Surrogate-model predictions

P-4m2 Si3Ge(210) [diamond structure (310)] on R-3m KTbS2(10-14) / surrogate r2SCAN+rVV10 / work of separation: 0.8 J/m²
HoTl(110) (Pm-3m) on top of NbRh3(100) (Pm-3m) / surrogate r2SCAN+rVV10 / work of separation: 3.9 J/m²
P6/mmm TaB2(10-11) on R-3m Sr2NI(0001) / surrogate r2SCAN+rVV10 (remark: this method failed a lab check: work of separation) / work of separation: 0.3 J/m²
NdSb(100) (Fm-3m) on top of Co(0001) (P63/mmc) / surrogate r2SCAN+rVV10 / work of separation: 2.3 J/m²
LaMg3(100) (Fm-3m) on top of HoMg(100) (Pm-3m) / surrogate r2SCAN+rVV10 / work of separation: 2 J/m²
C2 Ni5Ge3(100) on Fm-3m HoAs(100) / surrogate r2SCAN+rVV10 / work of separation: 2 J/m²
BaO2(001) (I4/mmm) on top of MgO(100) (Fm-3m) / surrogate r2SCAN+rVV10 / work of separation: 0.5 J/m²
Li-terminated γ-LiAlO2-structured LiAlO2(101) covered by Rh(001) / surrogate r2SCAN+rVV10 (remark: this method failed a lab check: a work of adhesion's change between two substrates) / work of separation: 1 J/m²
Si3Ge(110) (P-4m2) [diamond structure (100)] on top of Ba3As2O8(01-12) (R-3m) / surrogate r2SCAN+rVV10 / work of separation: 1.3 J/m²
TaSi2(0001) (P6422) on top of Co(10-11) (P63/mmc) / surrogate r2SCAN+rVV10 / work of separation: 4.8 J/m²
Ta(100) (Im-3m) on top of AgAlSe2(101) (I-42d) / surrogate r2SCAN+rVV10 (remark: this method failed a lab check: work of separation) / work of separation: 2.6 J/m²
P63/mmc Re(10-10) on R-3m CdCN2(01-12) / surrogate r2SCAN+rVV10 (remark: this method failed a lab check: work of separation) / work of separation: 1.6 J/m²
NaLuS2(10-14) (R-3m) on top of Bi2GeO5(100) (Cmc21) / surrogate r2SCAN+rVV10 / work of separation: 1.1 J/m²
Ta2C(0001) (P-3m1) on top of NiSb2(010) (Pnnm) / surrogate r2SCAN+rVV10 / work of separation: 2.8 J/m²
TaRu(101) (P4/mmm) on top of W2C(010) (Pbcn) / surrogate r2SCAN+rVV10 / work of separation: 5 J/m²
TiSi2(010) (Cmcm) on top of PdCoO2(0001) (R-3m) / surrogate r2SCAN+rVV10 / work of separation: 5.2 J/m²
ScS(100) (Fm-3m) on top of NaCl(100) (Fm-3m) / surrogate r2SCAN+rVV10 (remark: this method failed a lab check: work of separation) / work of separation: 0.2 J/m²
BiTi8O7(010) (Cmmm) on top of CuMnAs(100) (P4/nmm) / surrogate r2SCAN+rVV10 / work of separation: 1.9 J/m²
Pm-3m LuMg(110) on P63/mmc MoS2(0001) / surrogate r2SCAN+rVV10 (remark: this method failed a lab check: work of separation) / work of separation: 1.5 J/m²
BaAgSb(10-10) (P63/mmc) on top of KZnF3(100) (Pm-3m) / surrogate r2SCAN+rVV10 / work of separation: 0.8 J/m²
SrWO4(001) (I41/a) on top of Cs2ZrCl6(100) (Fm-3m) / surrogate r2SCAN+rVV10 / work of separation: 0.2 J/m²
ilmenite-structured ZnTiO3(10−14) covered by CuAu(101) / surrogate r2SCAN+rVV10 (remark: this method failed a lab check: a work of adhesion's change between two substrates) / work of separation: 1 J/m²
HfH2(112) (I4/mmm) on top of Ba2OTe(001) (P4/nmm) / surrogate r2SCAN+rVV10 (remark: this method failed a lab check: work of separation) / work of separation: 0.9 J/m²
NbSe2(0001) (P63/mmc) on top of LaZn5(0001) (P6/mmm) / surrogate r2SCAN+rVV10 / work of separation: 1.4 J/m²
MgTe2(100) (Pa-3) on top of KAlF4(001) (P4/mbm) / surrogate r2SCAN+rVV10 / work of separation: 0.2 J/m²
P4/mbm V3B2(110) on Fd-3m Mg2GeO4(110) / surrogate r2SCAN+rVV10 (remark: this method failed a lab check: work of separation) / work of separation: 3.6 J/m²
MgCu2(110) (Fd-3m) on top of TiRu(110) (Pm-3m) / surrogate r2SCAN+rVV10 / work of separation: 3.5 J/m²
orthorhombic perovskite-structured YAlO3(100) covered by Re(0001) / surrogate r2SCAN+rVV10 (remark: this method failed a lab check: a work of adhesion's change between two substrates) / work of separation: 1.6 J/m²
Cs2P3(111) (Fmmm) on top of Mg2Ge(110) (Fm-3m) / surrogate r2SCAN+rVV10 / work of separation: 0.5 J/m²
P-6m2 MoC(10-10) on I4/mmm MoSi2(101) / surrogate r2SCAN+rVV10 / work of separation: 4 J/m²
CuBS2(110) (I-42d) on top of BAsO4(100) (I-4) / surrogate r2SCAN+rVV10 / work of separation: 0.3 J/m²
PdGa(100) (P213) on top of BaGeF6(01-12) (R-3m) / surrogate r2SCAN+rVV10 (remark: this method failed a lab check: work of separation) / work of separation: 0.4 J/m²